Surrogate-model predictions

| compound | functional | remark | work of separation W_sep [J/m^2] |
|---|---|---|---|
| P-3m1 Ta2C(0001) on Imm2 Cu2GeTe3(121) | ML-estimated r²SCAN+rVV10 | - | 2.9 |
| Pm-3n Mo₃Si(100)/P3₁21 GeO₂(01-11) | ML-estimated r²SCAN+rVV10 | this method failed a lab check: work of separation | 2.8 |
| Hf(0001) bonded to Zr-terminated SrZrO₃(010) (orthorhombic perovskite structure) | ML-estimated r²SCAN+rVV10 | this method failed a lab check: a work of adhesion's change between two substrates | 2 |
| C2/m TaAs₂(20-1)/Cmcm SrSn(010) | ML-estimated r²SCAN+rVV10 | - | 1.4 |
| Fm-3m TiC(100)/P6₃/mmc Ti₃SiC₂(10-12) | ML-estimated r²SCAN+rVV10 | - | 3.3 |
| P4/mmm FePt(001)/Pnma CaZrO₃(001) | ML-estimated r²SCAN+rVV10 | this method failed a lab check: work of separation | 2 |
| P4/mmm Sr2Nb5O9(001) on Fm-3m CaSe(100) | ML-estimated r²SCAN+rVV10 | this method failed a lab check: work of separation | 1.5 |
| Fm-3m Co₂MnSi(111)/R3m InSe(0001) | ML-estimated r²SCAN+rVV10 | this method failed a lab check: work of separation | 1.5 |
| Pm-3n Nb₃Au(100)/I4/mcm Ba₃SiO₅(001) | ML-estimated r²SCAN+rVV10 | this method failed a lab check: work of separation | 1.9 |
| Fm-3m Ir2P(111) on Pnma Pt3Ge2(100) | ML-estimated r²SCAN+rVV10 | - | 3.4 |
| P6₃/mmc Os(10-10)/Fm-3m NaCl(100) | ML-estimated r²SCAN+rVV10 | this method failed a lab check: work of separation | 0.5 |
| Pm-3m HoRh(110)/P-43m Cu₃NbSe₄(110) | ML-estimated r²SCAN+rVV10 | this method failed a lab check: work of separation | 1.7 |
| Pm-3m ThTe(111) on P63/mmc MoS2(0001) | ML-estimated r²SCAN+rVV10 | this method failed a lab check: work of separation | 1.7 |
| R-3c AlF₃(01-12)/P-3m1 Rb₂PtC₂(11-20) | ML-estimated r²SCAN+rVV10 | - | 0.6 |
| Im-3m Fe(110)/I4/mcm CuAl₂(101) | ML-estimated r²SCAN+rVV10 | - | 3.8 |
| F-43m BN(111)B on R-3c InF3(0001) | ML-estimated r²SCAN+rVV10 | - | 2.4 |